These calculated values have been blurred a little, so none is exact.

Going by approximate r²SCAN, the 3D migration energy E_m (upper bound) for Fe migration by the vacancy mechanism in Al2O3 (C2/m, θ-phase, on Al's site, paired with a vacancy of Al, charge -3, unpaired electrons: 5) should be 2.75 eV.
Evaluating the 3D migration energy E_m (upper bound) for Cu diffusing interstitially in rutile tin dioxide (P4_2/mnm, q=+2, unpaired electrons: 1) with approximate r²SCAN gives about 2.17 eV.
Modelling Mn migration by the interstitial mechanism in InGaZnO4 (P2/m, ordered crystalline, charge +3, unpaired electrons: 4) (remark: In r2SCAN a form with the displaced host atom further from the guest, or the host further rearranged, lies up to 0.1 eV below the lowest compact form) with approximate r²SCAN, one finds that the upper bound on the migration barrier in the (0 0 1) plane is about 1.59 eV.
When P diffusing interstitially in ordered ferroelectric Hf0.5Zr0.5O2 (Pc, q=-1) is treated with approximate r²SCAN, the 3D migration energy E_m (upper bound) is 1.97 eV.
The approximate r²SCAN result for the 3D migration energy E_m (upper bound) of He migration by the interstitial mechanism in InGaAs2 (P-4m2, ordered zinc-blende, charge 0) is about 1.1 eV.
For reference, the approximate r²SCAN upper bound on the migration barrier in the (1 0 0) plane for vacancy-assisted diffusion of substitutional F on O sites in θ-alumina (C2/m, q=+3) (remark: The guest and the vacancy have formal charges of one sign, so they may repel, and be kept together only by the definition) is about 2.8 eV.
Checked the approximate r²SCAN upper bound on the migration barrier in the (0 0 1) plane for vacancy-assisted diffusion of substitutional N on O sites in β-gallium oxide (C2/m, q=-1) and got about 4.2 eV.
The table lists the approximate r²SCAN 3D migration energy E_m (upper bound) for Si migration by the vacancy mechanism in Ti (P63/mmc, hcp, on Ti's site, paired with a vacancy of Ti) as 1.5 eV.
If you need the upper bound on the migration barrier in the (0 0 1) plane for vacancy-assisted diffusion of substitutional P on Si sites in C54 titanium disilicide (Fddd), approximate r²SCAN gives about 1.12 eV.
Property: 3D migration energy E_m (upper bound); system: He migration by the interstitial mechanism in HfZrO4 (Pc, ordered ferroelectric, charge 0); approximate r²SCAN value: about 1.60 eV.
Evaluating the 3D migration energy E_m (upper bound) for H diffusing interstitially in bulk 2H-tungsten diselenide (P6_3/mmc, q=+1) with approximate r²SCAN gives 1.37 eV.
Method: approximate r²SCAN; property: upper bound on the migration barrier in the (0 1 0) plane; structure: Mo diffusing interstitially in polar orthorhombic hafnium oxide (Pca2_1, q=+2) (remark: If the spin changes on the way, to 2 unpaired electrons, the barrier in r2SCAN could be as low as 2.79 eV; If the spin changes on the way, to 2 unpaired electrons, the barrier in HSE06 could be as low as 2.98 eV); value: 3.23 eV.
[approximate r²SCAN] The 3D migration energy E_m (upper bound) for P diffusing interstitially in α-quartz silica (P3_221, q=+1) (remark: The lowest form's or the saddle's largest moves, in the smaller cell and then in HSE06, add up to over 0.8 Å, so HSE06's value is less sure) is 1.05 eV.
For C diffusing interstitially in β-silicon nitride (P6_3/m, q=-2), the 3D migration energy E_m (upper bound) at the approximate r²SCAN level of theory is 2.99 eV.
Question: For H migration by the interstitial mechanism in Ru (P63/mmc, hcp), what is the 3D migration energy E_m (upper bound) in approximate r²SCAN? Answer: 0.6 eV.
Q: What is the approximate r²SCAN 3D migration energy E_m (upper bound) for vacancy-assisted diffusion of substitutional Sr on Ge sites in rutile germanium dioxide (P4_2/mnm, q=-6) (remark: The guest and the vacancy have formal charges of one sign, so they may repel, and be kept together only by the definition)? A: 3.05 eV.
